Properties predicted by machine learning.

We ran ML-r2SCAN on ordered Sr₀.₅Ca₀.₅CO₃ [C2/c] and found that its static εr is 7.8.

When Ba₃Te₄O₁₁ [R3] is calculated with ML-r2SCAN, the static εr is 18.5.

We ran ML-r2SCAN on La₂Ag₂O₂SeTe [P2₁/m] and found that its static εr is 20.7.

When Na₂C₃O₂ [C2/c] is calculated with ML-r2SCAN, the static εr is 5.19.

When Mg₁₃Se₇S₆ [P6₃] is calculated with ML-r2SCAN, the static εr is 7.5.

We ran ML-r2SCAN on Ba3La2Sb4 [R3] and found that its static εr is 26.7.

We ran ML-r2SCAN and r2SCAN+rVV10 on ordered Sr₀.₇₅Ca₀.₂₅S [Cmmm] and found that its static εr is 10.7.

When Ca₃NBr₃ [P2₁/m] is calculated with ML-r2SCAN, the static εr is 9.3.

When ThO2 [Ia-3] is calculated with ML-r2SCAN+U and HSE06, the static εr is 18.2.

When K₂NaC₆N₉ [P2/m] is calculated with ML-r2SCAN, the static εr is 4.67.

We ran ML-r2SCAN on LaY₃Al₂Ga₂O₁₂ [Pc] and found that its static εr is 19.5.

When TiCoSb (titanium cobalt antimonide) [F-43m] is calculated with ML-r2SCAN, the static εr is 29.1.

We ran ML-r2SCAN, with HSE06's ε∞ on Gd2Zn3W2O12 [I41/acd] and found that its static εr is 23.7.

We ran ML-r2SCAN on CaAlSiH [P3m1] and found that its static εr is 21.0.

We ran ML-r2SCAN+U and HSE06 on NiMo₅O₁₀ [P1] and found that its static εr is 15.0.

We ran ML-r2SCAN on BaAsSe₂ [C2] and found that its static εr is 12.9.